# Surrogate-model predictions for possibly hypothetical materials

| formula | symmetry | theory | surface energy [J/m²] |
|---|---|---|---|
| (211)-oriented Pd1 V4 surface | Im-3m | ML-r²SCAN | 2.53 |